crystal  space group  functional  R(450 nm) [%]
CaZnSiGeIr  P2/m, monoclinic  ML-r²SCAN  43.8
Zr3Ti3BiSb2  C2, monoclinic  ML-r²SCAN  44.8
Pd3Ni2Zn8  Cmmm, orthorhombic  ML-r²SCAN  53.2
LiHgIn3Sb4  P-43m, cubic  ML-r²SCAN+rVV10  43.7
La3Rh2  P4/mmm  ML-r²SCAN  52.5
LaCaZr17  R3m, rhombohedral  ML-r²SCAN  58.5
ZrHf3Ru4  P-4, tetragonal  ML-r²SCAN  46.8
Ta6Ti8Al24Co3Os6  R3m, rhombohedral  ML-r²SCAN  49.6
AuRh5Al4  P4/mmm, tetragonal  ML-r²SCAN  48.9
TaNbCSn2  P3m1, trigonal  ML-r²SCAN+rVV10  52.2
BaPtSb  P-6m2, hexagonal  ML-r²SCAN+rVV10  34.0
La11Al47Ru14Rh  Immm, orthorhombic  ML-r²SCAN  48.6
CeCoSi2  Cmcm, orthorhombic  ML-r²SCAN  43.4
ZrCoZnGe  F-43m, cubic  ML-r²SCAN  49.3
Zr4PdRh3  P4/mmm, tetragonal  ML-r²SCAN  32.9
CaIr4B4  P4_2/n, tetragonal  ML-r²SCAN  45.2